* trigonal Tl₂GeAs₂O₈ (P3̄): ML-r²SCAN shifted to the HSE06 gap birefringence Δn at 589 nm 0.0154